Task: estimate the ML-r2SCAN with HSE06 band edges result for a vacant Al site in AlGaO3 (R-3) (optimal growth conditions for forming the defect) (remark: further charges may be stable).
Answer: formation energy for E_F in the middle of the band gap 2.80 eV

Q: What does an ML model of the study of a defect (r2SCAN, against HSE06's band edges) give for Ru incorporated on the Co sublattice in CaCo2O4 (Pmmn) (remark: further charges may be stable)?
A: The defect formation energy at mid-gap under the most favorable growth conditions is 1.42 eV.

Q: What does ML-r2SCAN+rVV10 with HSE06 band edges give for Mn incorporated on the Ga sublattice in Ga2SbAs (P-4m2) (optimal growth conditions for forming the defect) (remark: further charges may be stable)?
A: The formation energy for E_F in the middle of the band gap is 0.62 eV.

Q: What does ML-r2SCAN with HSE06 band edges give for Dy on Ba's site in Ba4Ti3O10 (Fmm2) (in the growth that favours it most) (remark: further charges may be stable)?
A: The formation energy for E_F in the middle of the band gap is -0.95 eV.